Properties predicted by machine learning (not first-principles results).

amorphous Te79Co21 oxide | ML-r2SCAN+rVV10 (remark: a learned potential made the glass) | modulus of elasticity in tension: 47.7 GPa
CaRu2O5 in Cmcm | ML-r2SCAN+U | effective hole mass: 2.54 m_0
Y4Ti4WRu6Ir in R3m, (11-23) surface | ML-PBEsol | specific surface energy: 2.18 J m⁻²
amorphous Au68Bi19Ti13 oxide | ML-r2SCAN (remark: a learned potential made the glass) | dielectric constant κ (static): 19.4
AuAlGeSe4 in I-4 | ML-r2SCAN | B_0: 40.8 GPa
tetragonal Ba4Bi2O in I4/mmm, (103) face | ML-r2SCAN+rVV10 | specific surface energy: 0.63 J m⁻²
cubic MgO(100)/hexagonal LiPd(10-11) | ML-r2SCAN+rVV10 (remark: this method failed a lab check) | work of interfacial separation: 1.06 J m⁻²
YAu on InGaP2(110) | ML-r2SCAN with HSE06 band edges (remark: this method failed a lab check) | Schottky barrier to the conduction band: 0.67 eV
a-In27Ge28Sb5Se40 (at.%) | ML-r2SCAN with HSE06's shift (remark: a learned potential made the glass; this method failed a lab check) | estimated Tauc bandgap E_g: 0.44 eV
monoclinic Ca3Sn3Pb6Se8O4 in P21 | ML-r2SCAN+rVV10 | E_form: -1.31 eV atom⁻¹
orthorhombic Pa3Co20B6 in Pmmm | ML-r2SCAN | estimated electronic band gap: 0.00 eV
FeAl31Bi16P16 in C2 | ML-r2SCAN+rVV10 | B_0: 65 GPa
amorphous Si36P33Mg31 oxide | ML-r2SCAN+rVV10 (remark: a learned potential made the glass) | modulus of elasticity in tension: 67 GPa
CuNbS3 in Pnma, W on Nb's site | ML-HSE06 (remark: further charges may be stable) | E(-1/0) - E_VBM: 0.99 eV
film of cubic Ar(100) on tetragonal XeF2(110) | ML-r2SCAN+rVV10 with HSE06 band edges | VBM of Ar relative to XeF2: -3.00 eV
rhombohedral Mn2Pd4GaSn in R-3m | ML-r2SCAN | G: 34.9 GPa